Machine-learning estimates, not calculations

{"compound": "wurtzite zinc oxide", "space_group": "P63mc", "system": "Fe_i diffusion, charge state +2", "method": "ML-predicted HSE06 hybrid DFT", "migration barrier [eV]": 0.78}
{"compound": "hexagonal lanthanum oxide", "space_group": "P-3m1", "system": "arsenic–vacancy pair moving on the oxygen sublattice, charge state -1", "method": "ML-estimated r2SCAN meta-GGA", "migration barrier [eV]": 2.92}
{"compound": "β-gallium oxide", "space_group": "C2/m", "system": "H_i diffusion, charge state -1", "method": "ML-estimated r2SCAN meta-GGA", "migration barrier [eV]": 0.96}
{"compound": "zircon-type ZrSiO4", "space_group": "I41/amd", "system": "Br_i diffusion, charge state +1", "method": "surrogate HSE06 hybrid DFT", "migration barrier [eV]": 0.28}
{"compound": "Y2O3", "space_group": "Ia-3", "system": "Cl migration by the vacancy mechanism, bixbyite, on O's site, paired with a vacancy of O, charge -1", "method": "estimated r2SCAN meta-GGA", "migration barrier [eV]": 2.9}
{"compound": "ordered crystalline IGZO", "space_group": "P2/m", "system": "As_i diffusion, charge state +5", "method": "ML-estimated r2SCAN meta-GGA", "migration barrier [eV]": 2.04}
{"compound": "θ-alumina", "space_group": "C2/m", "system": "Si_i diffusion, charge state +2", "method": "surrogate r2SCAN meta-GGA", "migration barrier [eV]": 0.97}
{"compound": "GaSb", "space_group": "F-43m", "system": "Pd migration by the interstitial mechanism, zinc-blende, charge 0", "method": "ML-r2SCAN meta-GGA", "migration barrier [eV]": 0.25}
{"compound": "CoSi2", "space_group": "Fm-3m", "system": "Au migration by the vacancy mechanism, fluorite-type, on Si's site, paired with a vacancy of Si", "method": "ML-r2SCAN meta-GGA", "migration barrier [eV]": 1.77}
{"compound": "rutile tin dioxide", "space_group": "P42/mnm", "system": "I_i diffusion, charge state +3", "method": "estimated r2SCAN meta-GGA", "migration barrier [eV]": 1.18}
{"compound": "TiO2", "space_group": "I41/amd", "system": "Mn migration by the interstitial mechanism, anatase, charge +4", "method": "surrogate r2SCAN meta-GGA", "migration barrier [eV]": 1.19}
{"compound": "wurtzite beryllium oxide", "space_group": "P63mc", "system": "Cu_i diffusion, charge state +2", "method": "surrogate r2SCAN meta-GGA", "migration barrier [eV]": 0.88}
{"compound": "bulk 2H-tungsten disulfide", "space_group": "P63/mmc", "system": "Ga_i diffusion, charge state +1", "method": "ML-HSE06 hybrid DFT", "migration barrier [eV]": 1.27}
{"compound": "diamond-cubic silicon", "space_group": "Fd-3m", "system": "cadmium–vacancy pair moving on the silicon sublattice, charge state -1", "method": "ML-predicted r2SCAN meta-GGA", "migration barrier [eV]": 1.56}
{"compound": "bulk 2H-tungsten diselenide", "space_group": "P63/mmc", "system": "Ti_i diffusion, charge state +1", "method": "ML-estimated r2SCAN meta-GGA", "migration barrier [eV]": 1.6}
{"compound": "3C-silicon carbide", "space_group": "F-43m", "system": "oxygen–vacancy pair moving on the carbon sublattice, charge state 0", "method": "surrogate r2SCAN meta-GGA", "migration barrier [eV]": 3.98}
{"compound": "zinc-blende cadmium telluride", "space_group": "F-43m", "system": "Sb_i diffusion, charge state +1", "method": "ML-HSE06 hybrid DFT", "migration barrier [eV]": 0.58}
{"compound": "zinc-blende ZnTe", "space_group": "F-43m", "system": "W_i diffusion, charge state 0", "method": "surrogate r2SCAN meta-GGA", "migration barrier [eV]": 1.15}
{"compound": "SrTiO3", "space_group": "I4/mcm", "system": "P migration by the interstitial mechanism, tetragonal, charge -1", "method": "ML-r2SCAN meta-GGA", "migration barrier [eV]": 1.22}
{"compound": "zinc-blende gallium phosphide", "space_group": "F-43m", "system": "fluorine–vacancy pair moving on the phosphorus sublattice, charge state +1", "method": "surrogate r2SCAN meta-GGA", "migration barrier [eV]": 2.61}
{"compound": "rock-salt titanium carbide", "space_group": "Fm-3m", "system": "ruthenium–vacancy pair moving on the carbon sublattice", "method": "ML-r2SCAN meta-GGA", "migration barrier [eV]": 4.78}
{"compound": "rhombohedral lithium tantalate", "space_group": "R3c", "system": "sulfur–vacancy pair moving on the oxygen sublattice, charge state +2", "method": "ML-predicted r2SCAN meta-GGA", "migration barrier [eV]": 2.03}
{"compound": "tetragonal zirconia", "space_group": "P42/nmc", "system": "interstitial vanadium diffusion, charge state +5", "method": "surrogate HSE06 hybrid DFT", "migration barrier [eV]": 2.59}
{"compound": "GaAs", "space_group": "F-43m", "system": "Fe migration by the vacancy mechanism, zinc-blende, on Ga's site, paired with a vacancy of Ga, charge -2", "method": "ML-r2SCAN meta-GGA", "migration barrier [eV]": 2.04}
{"compound": "bixbyite indium oxide", "space_group": "Ia-3", "system": "W_i diffusion, charge state +3", "method": "estimated r2SCAN meta-GGA", "migration barrier [eV]": 1.75}
{"compound": "α-quartz germanium dioxide", "space_group": "P3121", "system": "Co_i diffusion, charge state +1", "method": "ML-estimated r2SCAN meta-GGA", "migration barrier [eV]": 0.3}
{"compound": "C", "space_group": "Fd-3m", "system": "As migration by the interstitial mechanism, diamond-cubic, charge -1", "method": "ML-predicted HSE06 hybrid DFT", "migration barrier [eV]": 5.17}
{"compound": "fluorite-type nickel disilicide", "space_group": "Fm-3m", "system": "germanium–vacancy pair moving on the silicon sublattice", "method": "ML-r2SCAN meta-GGA", "migration barrier [eV]": 1.54}
{"compound": "bixbyite scandium oxide", "space_group": "Ia-3", "system": "C_i diffusion, charge state 0", "method": "surrogate r2SCAN meta-GGA", "migration barrier [eV]": 2.27}
{"compound": "ordered zinc-blende InGaAs2", "space_group": "P-4m2", "system": "Si_i diffusion, charge state 0", "method": "ML-estimated r2SCAN meta-GGA", "migration barrier [eV]": 0.57}
{"compound": "monoclinic hafnium oxide", "space_group": "P21/c", "system": "Cr_i diffusion, charge state +1", "method": "estimated HSE06 hybrid DFT", "migration barrier [eV]": 2.88}
{"compound": "cuprite cuprous oxide", "space_group": "Pn-3m", "system": "Fe_i diffusion, charge state 0", "method": "ML-predicted HSE06 hybrid DFT", "migration barrier [eV]": 0.53}